Predictions of a model fitted to DFT (not calculations)

formula; symmetry; case; functional; remark; result
hexagonal Hf₅Al₇Ga₃Sn₃Pd₁₅; No. 193; -; ML-r2SCAN; -; electron-phonon resistivity at 300 K 42.3 micro-ohm cm
SiC(110) (F4̄3m)/trigonal SiO₂(011̄1) stack, coincidence cell 3; -; -; ML-r2SCAN+rVV10 with HSE06 band edges; -; valence band offset Ev(SiC) − Ev(SiO₂) 2.85 eV
tetragonal La; No. 139; Laᵢ migration, path: the easiest; ML-r2SCAN on a learned potential's paths; -; barrier height for migration 0.02 eV
La3Ti8Mn3Nb2Ga3; C2/m; -; ML-r2SCAN; -; predicted VBM–CBM gap 0.00 eV
trigonal CaLa₃Ni₄Se₆(112̄0) surface; No. 164; -; ML-r2SCAN+rVV10; -; vacuum work function 3.42 eV
interface of AlAs with In₀.₇₅Al₀.₁₂₅Ga₀.₁₂₅As on a (001) GaAs substrate; -; -; ML-HSE06+SOC; this method failed a lab check; conduction band offset Ec(In₀.₇₅Al₀.₁₂₅Ga₀.₁₂₅As) − Ec(AlAs) -0.52 eV
K3MnH5; I4/mcm; (100) surface, from the bulk band edges; ML-HSE06; -; ionization potential (IP) 3.80 eV
orthorhombic NiSi(001) deposited on tetragonal Bi₂OS₂(001); -; -; ML-r2SCAN+rVV10 with HSE06 band edges; this method failed a lab check; electron injection barrier -0.42 eV
tetragonal BaSrLaFe₂O₆F; No. 129; at a temperature of 300 K; ML-r2SCAN+U; -; monoisotopic lattice thermal conductivity 3.7 W m⁻¹ K⁻¹
tetragonal LaBiOS₂(001) surface; No. 129; from the bulk band edges; ML-r2SCAN+rVV10; -; ionization potential (IP) 5.37 eV
monoclinic LaCoN₂; No. 9; paired Co-on-La and La-on-Co antisites, charge: 0; ML-r2SCAN; -; energy required to interchange two atoms on nearby lattice sites 4.18 eV
Sr2FeTaO6; C2/m; As on Ta's site; an ML model of the study of a defect (r2SCAN+rVV10, against HSE06's band edges, with one trapped carrier's self-interaction removed); further charges may be stable; defect formation energy at mid-gap under the most favorable growth conditions 0.37 eV
Hg7In32IrTe24; P1; (1-11) surface; ML-r2SCAN+rVV10; -; γ_surf 0.41 J m-2
orthorhombic HfTi₂O₆; No. 60; -; ML-r2SCAN; -; CBM effective mass 4.9 m₀
As₄₁Ge₃₂Ta₂₇ glass; -; -; ML-r2SCAN; a learned potential made the glass; static dielectric constant 19.4
rhombohedral RbErO₂(0001) covered by trigonal TiTe₂(0001); -; -; ML-r2SCAN+rVV10; this method failed a lab check; work of separation (WoS) 0.41 J m-2